Estimates, from a fitted model

# ML-estimated lattice constant a [nm]; ML-estimated enthalpy of formation [eV/atom]
Zn2CuAu0.6C0.4 (Fm-3m, No. 225) | 0.77 -0.03
Ba10P6Se0.05S0.95O24 (P-3, No. 147) | 0.98 -3.2
V5SnB2 (I4/mcm, No. 140) | 0.67 -0.50
GdCo3Si2 (P6/mmm, No. 191) | 0.566 -0.65
Rb2LiLuCl6 (Fm-3m, No. 225) | 1.01 -2.4
MnBeF6 (R-3, No. 148) | 0.516 -2.9
PdGeSe (P4/nmm, No. 129) | 0.546 -0.47
Rb8SnSb4 (Fd-3m, No. 227) | 1.29 -0.53
GaCuOS (P4/nmm, No. 129) | 0.403 -1.1
TaCuSb (F-43m, No. 216) | 0.582 -0.10
Al0.058Zn0.522Ni0.44Pt0.98 (P4/mmm) | 0.350 -0.42
Ag0.97In0.03 (R-3m) | 0.511 -0.01
NaEu2H3O (I4/mmm, No. 139) | 0.424 -1.3
NaCrI4 (I4/mcm, No. 140) | 0.70 -0.8
Sr3Ge3B2O12 (P-62m, No. 189) | 0.90 -2.7
HgPb (P6_3/mmc, No. 194) | 0.366 -0.05